Machine-learning estimates.

Task: estimate the ML-HSE06 result for K2TeO3 [Pm, no. 6] (remark: without LO-TO splitting).
Answer: highest-frequency Γ mode without LO–TO splitting 774 cm^-1

Task: estimate the ML-r2SCAN result for Ra2RhNbO6 [Fm-3m, no. 225] (remark: without LO-TO splitting).
Answer: highest-frequency Γ mode without LO–TO splitting 756 cm^-1